R-3m TlBiS2 (0001) covered by R-3m Bi2Te2Se (0001) | ML-r2SCAN+rVV10 | shortest distance across 3.55 Å